According to ML-HSE06 hybrid DFT, the (110) surface of hafnium tungsten oxide HfWO₄ (space group No. 198) (from the bulk band edges) has an ionisation energy of 5.5 eV. According to ML-r2SCAN meta-GGA, the (010) surface of actinium gadolinium zinc oxide Ac₃GdZn₂O₈ (space group No. 8) (from the bulk band edges) has an ionisation energy of 4.3 eV. At the ML-r2SCAN+rVV10 level, C₂H₆Rb₃O₈P(100) surface (space group No. 2) (from the bulk band edges) shows an ionisation energy of 5.4 eV. At the ML-r2SCAN meta-GGA level, the (910) surface of strontium mononitride (SrN) (space group No. 12) (from the bulk band edges) shows an ionisation energy of 2.4 eV. At the ML-HSE06 hybrid DFT level, ZnSrOTe(010) surface (space group No. 63) (from the bulk band edges) shows an ionisation energy of 5.8 eV. According to ML-r2SCAN meta-GGA, the (0001) surface of gold rhodium oxide AuRhO₂ (space group No. 194) (from the bulk band edges) has an ionisation energy of 5.8 eV. According to ML-HSE06 hybrid DFT, C₁₆H₁₆N₂O₃(10-4) surface (space group No. 2) (from the bulk band edges) has an ionisation energy of 5.8 eV. According to ML-HSE06 hybrid DFT, the (10-1) surface of PbSbF7 (space group P21/c) (from the bulk band edges) has an ionisation energy of 9.8 eV. According to ML-HSE06 hybrid DFT, the (10-2) surface of Na2Mn(SO4)2·6H2O (space group P21/c) (from the bulk band edges) has an ionisation energy of 6.5 eV. At the ML-r2SCAN+U level, the (111) surface of copper(II) fluoride (CuF₂) (space group No. 225) (from the bulk band edges) shows an ionisation energy of 7.9 eV. At the ML-r2SCAN+U level, the (112) surface of AcLaTmGaO6 (space group C2/m) (from the bulk band edges) (remark: 4f levels left out) shows an ionisation energy of 6.2 eV. According to ML-HSE06 hybrid DFT, the (001) surface of magnesium titanium nitride MgTiN₂ (space group No. 141) (from the bulk band edges) has an ionisation energy of 4.6 eV. At the ML-HSE06 hybrid DFT level, the (130) surface of bismuth gallium oxide Bi₃GaO₆ (space group No. 36) (from the bulk band edges) shows an ionisation energy of 6.0 eV. At the ML-HSE06 hybrid DFT level, the (201) surface of calcium thorium oxide Ca₄Th₃O₁₀ (space group No. 64) (from the bulk band edges) shows an ionisation energy of 5.8 eV. At the ML-r2SCAN meta-GGA level, the (201) surface of V6Sn5Pt10O30 (space group P43212) (from the bulk band edges) shows an ionisation energy of 5.1 eV. At the ML-r2SCAN+U level, the (110) surface of barium manganese vanadium oxide Ba₃MnV₂O₉ (space group No. 15) (from the bulk band edges) shows an ionisation energy of 4.0 eV.